Estimated by a model fitted to DFT

{"compound": "β-silicon nitride", "system": "complex formed by Si-site Sr and N on the Si site (Sr_Si–N_Si)", "method": "surrogate hybrid DFT (HSE06)", "pairing energy for N_Si^- + Sr_Si^2- -> (N_Si-Sr_Si)^3- (positive = bound) [eV]": 0.7}
{"compound": "rutile stannic oxide", "space_group": "P42/mnm, no. 136", "system": "complex formed by O-site S and Sn-site Ge (S_O–Ge_Sn)", "method": "ML-hybrid DFT (HSE06)", "pairing energy for Ge_Sn^0 + S_O^0 -> (Ge_Sn-S_O)^0 (positive = bound) [eV]": 0.34}
{"compound": "monoclinic gallia", "system": "complex formed by interstitial Co and interstitial Cl (Co_i–Cl_i)", "method": "estimated hybrid DFT (HSE06)", "pairing energy for Cl_i^- + Co_i^+ -> (Cl_i-Co_i)^0 (positive = bound) [eV]": 0.79}
{"compound": "α-quartz silicon dioxide", "system": "complex formed by Si-site Y and O-site C (Y_Si–C_O)", "method": "estimated hybrid DFT (HSE06)", "pairing energy for C_O^0 + Y_Si^- -> (C_O-Y_Si)^- (positive = bound) [eV]": 0.04}
{"compound": "4H-silicon carbide", "system": "complex formed by interstitial F and C-site Te (F_i–Te_C)", "method": "ML-predicted hybrid DFT (HSE06)", "pairing energy for Te_C^0 + F_i^- -> (Te_C-F_i)^- (positive = bound) [eV]": 0.61}
{"compound": "alpha-aluminium oxide", "system": "complex formed by interstitial vanadium and Al-site C", "method": "ML-estimated hybrid DFT (HSE06)", "pairing energy for C_Al^+ + vanadium_i^2+ -> (C_Al-vanadium_i)^3+ (positive = bound) [eV]": 0.84}
{"compound": "zincblende Si0.5Ge0.5", "system": "complex formed by Si on the Ge site and Si-site As (Si_Ge–As_Si), an ordered alloy", "method": "ML-predicted hybrid DFT (HSE06)", "pairing energy for As_Si^+ + Si_Ge^0 -> (As_Si-Si_Ge)^+ (positive = bound) [eV]": 0.16}
{"compound": "cubic yttrium(III) oxide", "space_group": "Ia-3, no. 206", "system": "complex formed by an O vacancy and Y-site Ti (V_O–Ti_Y)", "method": "ML-estimated hybrid DFT (HSE06)", "pairing energy for Ti_Y^+ + V_O^2+ -> (Ti_Y-V_O)^3+ (positive = bound) [eV]": 0.25}